Surrogate-model predictions

Li (110) coating on SnO₂ (101) (rutile structure) by ML-predicted r2SCAN+rVV10 (remark: this method failed a lab check: a work of adhesion's change between two substrates) → W_sep 3.59 J m-2
Cr₃Si (100)/Ta (100) stack by ML-predicted r2SCAN+rVV10 → W_sep 4.93 J m-2
HfTe₂ (0001)/RbBr (110) stack by ML-predicted r2SCAN+rVV10 (remark: this method failed a lab check: work of separation) → W_sep 0.2 J m-2
Mo (110)/NiMnSb (100) stack by ML-predicted r2SCAN+rVV10 → W_sep 3.73 J m-2
HfSiS (001)/PdTe (0001) stack by ML-predicted r2SCAN+rVV10 → W_sep 0.96 J m-2
Pm-3m SrHg(111) on Fm-3m Pt(100) by ML-predicted r2SCAN+rVV10 → W_sep 3.12 J m-2
LaMg₂ (111)/YGa₂ (10-11) stack by ML-predicted r2SCAN+rVV10 → W_sep 1.96 J m-2
Pt₃Ge₂ (001)/Re (0001) stack by ML-predicted r2SCAN+rVV10 → W_sep 3.04 J m-2